{"compound": "amorphous Se71Y19La10 oxynitride with 36% N", "method": "an ML model of a learned potential", "mass per unit volume [g/cc]": 4.43}
{"compound": "SrAu10In2(010) surface", "space_group": "Fmmm", "method": "ML-r²SCAN+rVV10", "γ_surf [J/m2]": 0.98}